Estimated by a model fitted to DFT

Compound	System	Functional	Result
4H-silicon carbide	substitutional Be impurity at the C site adjacent to a substitutional O impurity at the Si site (Be(C)–O(Si))	ML-HSE06 hybrid DFT	Eb (energy released on pairing) for Be(C)⁻ + O(Si)⁺ → (Be(C)-O(Si))⁰ 3.94 eV
cubic indium oxide	substitutional Cd impurity at the In site adjacent to a substitutional Mn impurity at the In site (Cd(In)–Mn(In))	ML-HSE06 hybrid DFT	Eb (energy released on pairing) for neutral defects 1.34 eV